| compound | symmetry | functional | Young's modulus [GPa] |
|---|---|---|---|
| orthorhombic Ba6AuC2N7 | P2_12_12 | ML-r2SCAN | 51 |
| cubic Rh3YC | Pm-3m | ML-r2SCAN | 221 |
| tetragonal MnBe3S4 | P-4m2 | ML-r2SCAN | 122 |
| trigonal HfSiP | P-3 | ML-r2SCAN | 206 |
| Fe3La2Ti3 | Pmmm | ML-r2SCAN | 58 |
| rhombohedral KBa3Si8 | R32 | ML-r2SCAN | 64 |
| monoclinic La4B6S15 | C2/c | ML-LDA | 74 |
| tetragonal U24Cu3Sb4As28Au21 | P4/mmm | ML-r2SCAN | 110 |
| orthorhombic BeCd2HgTe4 | Pmn2_1 | ML-r²SCAN+rVV10 | 46 |
| triclinic SrMgNiP2O8 | P-1 | ML-r²SCAN+U | 123 |
| tetragonal ZnAu2Ag | P4/mmm | ML-r2SCAN | 65 |
| VSnIn | I41md | ML-r2SCAN | 98 |